Surrogate-model predictions

| Formula | Functional | Remark | Work of separation [J/m²] |
|---|---|---|---|
| film of hexagonal V2AlC(0001) on L12 TmIn3(111) | estimated r2SCAN+rVV10 | - | 3.3 |
| film of rhombohedral Ni3Se2(10-11) on rhombohedral LaCuO2(01-12) | estimated r2SCAN+rVV10 | this method failed a lab check: work of separation | 0.74 |
| film of tetragonal WSi2(110) on tetragonal ZrAl3(101) | estimated r2SCAN+rVV10 | - | 3.21 |
| film of MgCu2-type YPt2(100) on hexagonal Ru7B3(0001) | estimated r2SCAN+rVV10 | - | 3.72 |
| Y(0001) in contact with WSi2(110) (molybdenum disilicide structure) | estimated r2SCAN+rVV10 | this method has passed no lab check, and failed one on pairs that react | 3.27 |
| film of cubic Mo3Ga(100) on orthorhombic Ag2BaSnS4(001) | estimated r2SCAN+rVV10 | this method failed a lab check: work of separation | 2.49 |
| film of body-centered cubic Na(110) on hexagonal LaGa2(0001) | estimated r2SCAN+rVV10 | - | 1.37 |
| P6/mmm YCu5(10-10) on Pnnm CuSe2(010) | estimated r2SCAN+rVV10 | - | 2.94 |